Estimates for ideal, clean interfaces

1. hexagonal Si3N4(10-10) covered by TiAl3-type NbGa3(001): surrogate r²SCAN+rVV10 (remark: this method failed a lab check: work of separation) ideal work of separation (W_sep) 2.2 J/m^2
2. orthorhombic V6Si5(110) covered by face-centered cubic Pd(100): surrogate r²SCAN+rVV10 ideal work of separation (W_sep) 4.7 J/m^2